Surrogate-model predictions for possibly hypothetical materials (not calculations):

formula	theory	remark	energy of formation [eV atom⁻¹]
amorphous Si21.8Al12Ta2.5O54.7N8.9	ML-DFT-r2SCAN	a learned potential made the glass	-2.7
amorphous indium-gallium-tellurium-selenium (12 at.% In, 12 at.% Ga, 32 at.% Te and 44 at.% Se)	ML-r2SCAN+D3	a learned potential made the glass	-0.3
amorphous germanium-antimony-tellurium-selenium (32 at.% Ge, 5 at.% Sb, 51 at.% Te and 12 at.% Se)	ML-r2SCAN+D3	a learned potential made the glass	0.0
amorphous gallium-aluminum-tellurium (22 at.% Ga, 15 at.% Al and 63 at.% Te)	ML-r2SCAN+D3	a learned potential made the glass	-0.3
amorphous germanium-arsenic-antimony (81 at.% Ge, 5 at.% As and 14 at.% Sb)	ML-r2SCAN+D3	a learned potential made the glass	-0.1
amorphous La23.6Si14.3Ta2.9O35.6N23.7	ML-DFT-r2SCAN	a learned potential made the glass	-2.6
amorphous germanium-silicon-sulfur (35 at.% Ge, 36 at.% Si and 29 at.% S)	ML-r2SCAN+D3	a learned potential made the glass	-0.2
amorphous Si17.6Sr17.6Y4.8O60	ML-DFT-r2SCAN	a learned potential made the glass	-3.2
amorphous gallium-silicon-antimony-tellurium-sulfur (11 at.% Ga, 26 at.% Si, 19 at.% Sb, 18 at.% Te and 26 at.% S)	ML-r2SCAN+D3	a learned potential made the glass	-0.2
amorphous Si25.8Al12.7O43N18.4	ML-DFT-r2SCAN	a learned potential made the glass	-2.3
amorphous Si87Y13 oxide	ML-DFT-r2SCAN	a learned potential made the glass	-3.0
amorphous aluminum-germanium-selenium (8 at.% Al, 32 at.% Ge and 60 at.% Se)	ML-r2SCAN+D3	a learned potential made the glass	-0.3
amorphous germanium-arsenic-tellurium-selenium (5 at.% Ge, 24 at.% As, 37 at.% Te and 34 at.% Se)	ML-r2SCAN+D3	a learned potential made the glass	0.0
amorphous Si22.1La6.8Al6.8O64.4	ML-DFT-r2SCAN	a learned potential made the glass	-3.1
amorphous Si20.8Al12.2Y2.9O64.2	ML-DFT-r2SCAN	a learned potential made the glass	-3.0
amorphous Si73La15Mg12 oxide	ML-DFT-r2SCAN	a learned potential made the glass	-3.0
amorphous Si32.4Ti3.4Al1.9O38N24.3	ML-DFT-r2SCAN	a learned potential made the glass	-2.1
amorphous Si23.8Al10.6Sr1.1O64.5	ML-DFT-r2SCAN	a learned potential made the glass	-3.0
amorphous antimony-tellurium-selenium (31 at.% Sb, 63 at.% Te and 6 at.% Se)	ML-r2SCAN+D3	a learned potential made the glass	0.0
amorphous germanium-antimony-tellurium-selenium (25 at.% Ge, 15 at.% Sb, 7 at.% Te and 53 at.% Se)	ML-r2SCAN+D3	a learned potential made the glass	-0.1
amorphous germanium-arsenic-sulfur (7 at.% Ge, 60 at.% As and 33 at.% S)	ML-r2SCAN+D3	a learned potential made the glass	0.0
amorphous Ga33Sb22Se45	ML-r2SCAN+D3	a learned potential made the glass	-0.4
amorphous germanium-silicon-tellurium-sulfur (39 at.% Ge, 5 at.% Si, 18 at.% Te and 38 at.% S)	ML-r2SCAN+D3	a learned potential made the glass	-0.2
amorphous arsenic-antimony-tellurium-sulfur (21 at.% As, 15 at.% Sb, 14 at.% Te and 50 at.% S)	ML-r2SCAN+D3	a learned potential made the glass	-0.1
amorphous Si32.9La2.1O57.2N7.8	ML-DFT-r2SCAN	a learned potential made the glass	-2.7
amorphous Ti19.24Si12.94Ta1O66.83	ML-DFT-r2SCAN	a learned potential made the glass	-2.9
amorphous Si17Y14.7Sr6O62.2	ML-DFT-r2SCAN	a learned potential made the glass	-3.4
amorphous germanium-silicon-arsenic (69 at.% Ge, 17 at.% Si and 14 at.% As)	ML-r2SCAN+D3	a learned potential made the glass	-0.2
amorphous Si22Y9Ta6.3O41.4N21.3	ML-DFT-r2SCAN	a learned potential made the glass	-2.4
amorphous gallium-arsenic-antimony-tellurium-sulfur (6 at.% Ga, 11 at.% As, 28 at.% Sb, 32 at.% Te and 23 at.% S)	ML-r2SCAN+D3	a learned potential made the glass	-0.1
amorphous Te17.2Sc9.4Ta7.1O66.3	ML-DFT-r2SCAN	a learned potential made the glass	-2.3
amorphous silicon-tellurium-selenium (30 at.% Si, 33 at.% Te and 37 at.% Se)	ML-r2SCAN+D3	a learned potential made the glass	-0.2